Estimates from a network trained on simulations (not first-principles results).

| crystal | symmetry | functional | conduction-band effective mass [m₀] |
|---|---|---|---|
| OsCs<sub>3</sub>Cl<sub>2</sub>F<sub>6</sub> | C2/m | ML-DFT (r2SCAN) | 39 |
| PbGe53 | F-43m | ML-DFT (r2SCAN) | 0.10 |